- (10-11) hexagonal TiMn2 surface in P63/mmc: ML-r2SCAN meta-GGA work function 3.73 eV
- (012) orthorhombic YPdPt surface in Pmma: ML-r2SCAN meta-GGA work function 3.78 eV
- (110) monoclinic Rh4SnSb3 surface in Pm: ML-r2SCAN+rVV10 work function 4.76 eV
- Ta10Ga6C in P-31m, (10-11) surface: ML-r2SCAN meta-GGA work function 4.03 eV